1. Y-Ni-Pt compound Y4Ni3Pt [Pm]: ML-DFT-r2SCAN rms Fermi velocity 3.59 ×10⁵ m/s